Task: estimate the ML-DFT-r2SCAN result for TaAg₆F₁₂ in R3̄.
Answer: cohesive energy 3.8 eV per atom

Q: What does ML-DFT-r2SCAN give for Y16Ge15RuO56 in R-3m?
A: The cohesive energy is 6.1 eV per atom.

Task: estimate the ML-DFT-r2SCAN result for Zn₂Bi₄CuSc in R3̄m.
Answer: cohesive energy 2.6 eV per atom

Q: What does ML-r2SCAN+rVV10 give for BiZr₂Ca₂Sb in P4mm?
A: The cohesive energy is 4.4 eV per atom.

Q: What does ML-DFT-r2SCAN give for Sc3NiGa2Al3 in P-62m?
A: The cohesive energy is 4.4 eV per atom.

Q: What does ML-DFT-r2SCAN give for Sn₂AuSr₈ in Immm?
A: The cohesive energy is 2.7 eV per atom.

Q: What does ML-r2SCAN+rVV10 give for Tl3AsP2O9 in P-1?
A: The cohesive energy is 4.7 eV per atom.

Q: What does ML-DFT-r2SCAN give for Os₂W₂H₃ in Pbam?
A: The cohesive energy is 5.6 eV per atom.

Task: estimate the ML-DFT-r2SCAN result for CuCdMnNaO₆ in P1.
Answer: cohesive energy 4.0 eV per atom

Task: estimate the ML-DFT-r2SCAN result for BaNi4Ga2 in P42/mnm.
Answer: cohesive energy 3.9 eV per atom

Q: What does ML-DFT-r2SCAN give for IrTaZr₂ in Pmmm?
A: The cohesive energy is 7.1 eV per atom.

Q: What does ML-DFT-r2SCAN give for Mn₂HfSi₂ in Pbcm?
A: The cohesive energy is 5.0 eV per atom.

Q: What does ML-DFT-r2SCAN give for Rh₃Cr₃V₃TiHf₂ in F4̄3m?
A: The cohesive energy is 5.2 eV per atom.

Task: estimate the ML-r2SCAN+rVV10 result for HgGe₂Se₅ in C2/m.
Answer: cohesive energy 3.0 eV per atom

Task: estimate the ML-DFT-r2SCAN result for AlAg₃In₄ in Im3̄m.
Answer: cohesive energy 2.7 eV per atom

Q: What does ML-DFT-r2SCAN give for AuNd₂P₃ in I4/mmm?
A: The cohesive energy is 4.7 eV per atom.

Q: What does ML-DFT-r2SCAN give for Sc16InGa3N20 in P-4?
A: The cohesive energy is 6.0 eV per atom.

Task: estimate the ML-DFT-r2SCAN result for CuPt₂Sc in I4/mmm.
Answer: cohesive energy 5.8 eV per atom

Task: estimate the ML-DFT-r2SCAN result for Ag₇CuLi₁₆Rb₁₆O₃₂ in R3m.
Answer: cohesive energy 3.4 eV per atom

Q: What does ML-DFT-r2SCAN give for Ga₄Cr₃Nb₄Mn₃Ge₃ in R3̄m?
A: The cohesive energy is 4.3 eV per atom.

Q: What does ML-DFT-r2SCAN give for Cu2MgSn in Amm2?
A: The cohesive energy is 3.2 eV per atom.

Task: estimate the ML-DFT-r2SCAN result for Hf4CuBi8Pd3 in P21/m.
Answer: cohesive energy 4.1 eV per atom

Task: estimate the ML-r2SCAN+rVV10 result for HfAl₂O₄F₂ in P3̄m1.
Answer: cohesive energy 6.6 eV per atom

Q: What does ML-DFT-r2SCAN give for SrV₂Si₂Ag₆O₁₂ in P1?
A: The cohesive energy is 5.0 eV per atom.

Task: estimate the ML-DFT-r2SCAN result for Pt₅CaSi₂ in Immm.
Answer: cohesive energy 5.8 eV per atom

Task: estimate the ML-r2SCAN+rVV10 result for Zn₂Na₂O₃ in P2₁/c.
Answer: cohesive energy 3.6 eV per atom

Q: What does ML-r2SCAN+rVV10 give for VSrNaS₄ in P2₁/m?
A: The cohesive energy is 4.4 eV per atom.

Q: What does ML-r2SCAN+rVV10 give for C₂₀H₂₀N₄O₆S₂ in P1̄?
A: The cohesive energy is 4.9 eV per atom.

Q: What does ML-DFT-r2SCAN give for Ir₁₈FeMn₁₈La₄C in F4̄3m?
A: The cohesive energy is 5.6 eV per atom.

Q: What does ML-r2SCAN+rVV10 give for Rb6SbTe4AsS4 in P42/m?
A: The cohesive energy is 3.0 eV per atom.

Task: estimate the ML-DFT-r2SCAN result for Nb₄NiS₈ in P6₃/mmc.
Answer: cohesive energy 5.3 eV per atom

Q: What does ML-DFT-r2SCAN give for Sn₃Sr₄RaBrN₇ in P3m1?
A: The cohesive energy is 4.0 eV per atom.